Machine-learning estimates, not calculations

- 2H-MoS2, 1NN complex of Nb occupying one Mo site with the K-on-Mo substitution: ML-estimated HSE06 binding energy of the pair in charge state +1 0.68 eV